Surrogate-model predictions

ML-r2SCAN+rVV10 run on Ni(111) on VB(101) (CrB structure) (remark: this method has passed no lab check, and failed one on pairs that react) finished: work of interfacial separation per unit area = 4.4 J/m2
ML-r2SCAN+rVV10 run on Fm-3m HfN(100) on I41/amd Sn(110) finished: interface separation energy = 1.5 J/m2
ML-r2SCAN+rVV10 run on tetragonal PrOBr(001) grown on hexagonal PrBr3(10-11) finished: interface separation energy = 0.3 J/m2
ML-r2SCAN+rVV10 run on Os(0001) on C(110) (diamond structure) (remark: this method failed its lab check) finished: work of interfacial separation per unit area = 5 J/m2
ML-r2SCAN+rVV10 run on fcc Cu(110) grown on orthorhombic Ca2Sn(100) (remark: this method failed a lab check: work of separation) finished: interface separation energy = 1.8 J/m2
ML-r2SCAN+rVV10 run on monoclinic BiSe2(100) grown on tetragonal PbClF(001) finished: interface separation energy = 0.2 J/m2
ML-r2SCAN+rVV10 run on Fm-3m PbSe(111) on P-3m1 CaCd2As2(0001) finished: interface separation energy = 0.6 J/m2
ML-r2SCAN+rVV10 run on L12 NbIr3(100) grown on cubic CsBr(110) (remark: this method failed a lab check: work of separation) finished: interface separation energy = 0.7 J/m2
ML-r2SCAN+rVV10 run on ζ-Fe2N-type Mo2C(111) with a Ce(111) overlayer (remark: this method has passed no lab check, and failed one on pairs that react) finished: work of interfacial separation per unit area = 3.6 J/m2
ML-r2SCAN+rVV10 run on Pm-3m TiRu(100) on P63/mmc PtSn(10-10) finished: interface separation energy = 3.4 J/m2
ML-r2SCAN+rVV10 run on tetragonal Li2CN2(100) grown on hexagonal SrAgP(10-12) finished: interface separation energy = 0.5 J/m2
ML-r2SCAN+rVV10 run on orthorhombic Ni3B(001) grown on cubic HfN(100) finished: interface separation energy = 3.3 J/m2
ML-r2SCAN+rVV10 run on cubic VN(100) grown on tetragonal Ba2PbO4(001) (remark: this method failed a lab check: work of separation) finished: interface separation energy = 1.3 J/m2
ML-r2SCAN+rVV10 run on hexagonal AuSn(0001) grown on orthorhombic MgTi2O5(110) (remark: this method failed a lab check: work of separation) finished: interface separation energy = 0.5 J/m2
ML-r2SCAN+rVV10 run on hexagonal Cd(10-10) grown on fcc Pt(111) finished: interface separation energy = 3 J/m2
ML-r2SCAN+rVV10 run on orthorhombic SrNbO3(101) grown on B20 PdGa(100) finished: interface separation energy = 1.9 J/m2